Machine-learning estimates, not calculations

formula, functional, remark, result
TaN(10-10) [P-6m2]/Co2MnGe(111) stack, estimated r2SCAN+rVV10, -, interface separation energy 2.93 J m⁻²
FeNi(101)/AlP(110) stack, estimated r2SCAN+rVV10, this method failed a lab check: work of separation, interface separation energy 2.13 J m⁻²
Nb(100)/FePt(001) stack, estimated r2SCAN+rVV10, -, interface separation energy 4.87 J m⁻²
interface between V(110) and TiSi(110) (FeB structure), estimated r2SCAN+rVV10, "this method has passed no lab check, and failed one on pairs that react", work of interfacial separation per unit area 4.12 J m⁻²
Fm-3m InTe(100) on Immm CsO(010), estimated r2SCAN+rVV10, this method failed a lab check: work of separation, interface separation energy 0.49 J m⁻²
Pd20Te7(01-12)/Co2FeAl(100) stack, estimated r2SCAN+rVV10, -, interface separation energy 3.16 J m⁻²
BaCl2(100)/NaF(100) stack, estimated r2SCAN+rVV10, -, interface separation energy 0.2 J m⁻²
NdPt2(100)/TiSi2(010) [Cmcm] stack, estimated r2SCAN+rVV10, -, interface separation energy 3.54 J m⁻²
Bi4Se3(0001)/YAg(110) stack, estimated r2SCAN+rVV10, -, interface separation energy 2.21 J m⁻²
YbPd(111)/AlB2-type YSi2(10-10) stack, estimated r2SCAN+rVV10, -, interface separation energy 2.89 J m⁻²
Pd7Se2(10-1)/HfSi(210) stack, estimated r2SCAN+rVV10, -, interface separation energy 3.23 J m⁻²
Cmcm ScGe2(021) on Pm-3m SrZrO3(110), estimated r2SCAN+rVV10, this method failed a lab check: work of separation, interface separation energy 1.36 J m⁻²